Surrogate-model predictions

When the B_C–Ni_i center in 4H-carborundum in P6_3mc is calculated with estimated HSE06, the pair binding energy (positive if bound) for Fermi level at the conduction band minimum is 0.34 eV. When the Y_Al–Cl_i center in alpha-aluminum(III) oxide in R-3c is calculated with estimated HSE06, the pair binding energy (positive if bound) for (Y_Al–Cl_i)^{+3} from Y_Al^{+1} + Cl_i^{+2} is 0.15 eV.